Estimates, from a fitted model

For each compound: ML-estimated band gap energy [eV]; ML-estimated ε_0
Li0.63Na0.37AsSe2: 1.48, 19.1
AsSe3N2F15: 5.05, 5.2
GaN0.8As0.2 (P63mc, #186): 1.87, 11.4
rubidium zinc telluride (Rb2ZnTe2): 3.08, 7.8
cesium indium mercury selenide (CsInHgSe3) (Cmcm, #63): 2.17, 11.9
KSb(HO2)2: 4.06, 8.2
TaHN2: 2.24, 34.8
P2WO6: 2.82, 7.0
HfS1.81O0.19: 2.00, 21.7
NaHg0.85Zn0.15AsS3: 2.31, 14.2
chromium gadolinium manganese oxide (Cr0.1Gd0.9MnO3): 1.32, 17.7
Bi4Se3O3: 0.76, 185
PbSe0.92Te0.08: 0.19, 293
La3.8Ir0.2InSbS9: 1.87, 20.1
tin cadmium oxide (Sn0.97Cd0.03O2): 3.83, 12.4
BiOBr0.2I0.8: 1.72, 39.1
TeSbAg0.5Au0.5: 0.45, 43.5
As1.84Cs0.16S3: 2.33, 12.2
BaZn2Ga2Si2O10: 4.85, 9.0
RuSe0.384S1.536 (Pa-3, #205): 1.27, 17.1
CuGeRbTe3 (Pnma, #62): 0.60, 12.2
potassium bismuth sulfide (K2Bi8S13): 1.07, 56
K0.95GdTl0.05GeS4: 3.15, 11.7
Ge0.3Sn0.7Bi2S4: 0.99, 91